Surrogate-model predictions

[ML-r2SCAN+rVV10] P-6m2 MoC(10-10)/Pnma CaZrO3(010) (remark: this method failed a lab check: work of separation): separation work = 1.64 J/m²
[ML-r2SCAN+rVV10] Fm-3m Pd(110)/P6_3/mcm Sc5Ge3(0001): separation work = 4.92 J/m²